These calculated values have been blurred a little, so none is exact.

In the case of crystalline Zr on amorphous HfO2 (remark: a learned potential made the glass), the unrelaxed work of separation from approximate r2SCAN meta-GGA is 4.07 J/m².
For In (101)/ML arsenene, the unrelaxed work of separation expected from approximate r2SCAN+rVV10 is about 0.7 J/m².
At the approximate r2SCAN+rVV10 level, the unrelaxed work of separation for Pt (111)/ML ZrS2 is 1.1 J/m².
Here the unrelaxed work of separation for a crystalline Ta3WN4/amorphous HfO2 gate stack, with 4.5 O/nm² at the interface (remark: a learned potential made the glass) is given by approximate r2SCAN meta-GGA as 3.2 J/m².
Density functional theory with approximate r2SCAN+rVV10 puts the unrelaxed work of separation for monolayer ZrS2 on Mo(110) (remark: the sheet didn't stay whole) at about 2.59 J/m².
Next is a W3Al/amorphous SiO2 gate stack (remark: a learned potential made the glass), where approximate r2SCAN meta-GGA puts the unrelaxed work of separation at about 0.85 J/m².
The predicted unrelaxed work of separation for a crystalline WYC2/amorphous ZrO2 gate stack (remark: a learned potential made the glass), using approximate r2SCAN meta-GGA, is about 3.73 J/m².
The unrelaxed work of separation that approximate r2SCAN meta-GGA assigns to a crystalline Zr3Lu/amorphous HfSiO4 gate stack, with 4.5 O/nm² at the interface (remark: a learned potential made the glass) is 1.65 J/m².
In approximate r2SCAN meta-GGA, the unrelaxed work of separation associated with an Al3Zr/amorphous HfSiO4 gate stack (remark: a learned potential made the glass) is about 1.0 J/m².
Going by approximate r2SCAN meta-GGA, the unrelaxed work of separation for a largely disordered MgPt/amorphous HfSiO4 gate stack (remark: a learned potential made the glass) should be 2.7 J/m².
